formula & space group & functional & result \\
\hline
ordered Y4Si0.25Ge0.75Se8 & F-43m, #216 & ML-r2SCAN and PBEsol+U & largest longitudinal piezoelectric stress constant 0.87 C/m2 \\
Cr(HF2)F3 & Cmc21, #36 & ML-r2SCAN+rVV10 & splitting between the lowest CB and the next like-spin CB 0.03 eV \\